ML estimates for real and hypothetical materials (not first-principles results).

According to ML-r2SCAN with hybrid band edges, amorphous Ta0.5Tm0.5O1.71N0.19 on 4H-SiC (remark: a learned potential made the glass; this method failed a lab check; 4f levels left out) has a conduction band discontinuity (Ta$_{0.5}$Tm$_{0.5}$O$_{1.71}$N$_{0.19}$ minus 4H-SiC) of 0.10 eV.